Estimates from a network trained on simulations for real and hypothetical materials (not calculations):

| Compound | Functional | Remark | Mass density (ρ) [g/cm^3] |
|---|---|---|---|
| a-Si$_{0.44}$Al$_{0.39}$Ge$_{0.17}$O$_{1.805}$ | ML-r²SCAN+rVV10 | a learned potential made the glass | 2.8 |
| amorphous La50Si38Cr12 oxide | ML-r²SCAN+rVV10 | a learned potential made the glass | 4.9 |
| a-Si$_{0.82}$Al$_{0.18}$O$_{x}$N$_{y}$ (N/(N+O) = 0.2) | ML-r²SCAN+rVV10 | a learned potential made the glass | 2.5 |
| amorphous Ga54As30Al9Zn7 oxide | ML-r²SCAN+rVV10 | a learned potential made the glass | 4.7 |
| a-Al$_{0.49}$Hf$_{0.42}$Ta$_{0.09}$O$_{1.8}$ | ML-r²SCAN+rVV10 | a learned potential made the glass | 6.8 |
| a-Sn$_{0.45}$In$_{0.33}$Zn$_{0.22}$O$_{1.615}$ | ML-r²SCAN+rVV10 | a learned potential made the glass | 6.6 |
| amorphous Ge16Si5Te42Se37 | ML-r²SCAN+rVV10 | a learned potential made the glass | 4.7 |
| amorphous Hf70Fe30 oxide | ML-r²SCAN+rVV10 | a learned potential made the glass | 8.5 |
| a-Si$_{0.83}$Al$_{0.17}$O$_{x}$N$_{y}$ (N/(N+O) = 0.1) | ML-r²SCAN+rVV10 | a learned potential made the glass | 2.4 |
| amorphous Zr80La20 oxynitride with 21% N | ML-r²SCAN+rVV10 | a learned potential made the glass | 5.7 |
| a-Hf$_{0.7}$La$_{0.15}$Al$_{0.15}$O$_{1.85}$ | ML-r²SCAN+rVV10 | a learned potential made the glass | 8.2 |
| a-Ti$_{0.87}$Zr$_{0.13}$O$_{x}$N$_{y}$ (N/(N+O) = 0.19) | ML-r²SCAN+rVV10 | a learned potential made the glass | 4.3 |
| a-Si$_{0.46}$Ba$_{0.39}$Zr$_{0.15}$O$_{1.61}$ | ML-r²SCAN+rVV10 | a learned potential made the glass | 4.2 |
| amorphous Si56Ba38Mg6 oxynitride with 35% N | ML-r²SCAN+rVV10 | a learned potential made the glass | 4.1 |
| a-Si$_{0.66}$B$_{0.34}$O$_{x}$N$_{y}$ (N/(N+O) = 0.38) | ML-r²SCAN+rVV10 | a learned potential made the glass | 2.3 |
| amorphous Ga53As40Zn7 oxide | ML-r²SCAN+rVV10 | a learned potential made the glass | 4.7 |